* cubic Ge3InNi2 (Fd-3m, no. 227), (Ge_In + In_Ge) defect complex, charge: 0: ML-r²SCAN energy required to interchange two atoms on nearby lattice sites 0.4 eV
* film of a-Al0.6Ga0.4O1.5 on 1L-WSe2: ML-r2SCAN with hybrid band edges (remark: a learned potential made the glass; this method failed a lab check) electron tunneling barrier 0.3 eV